Estimates, from a fitted model

Table 1. Selected properties of Ti9Ca3N14. ML-estimated bulk modulus K: 169 GPa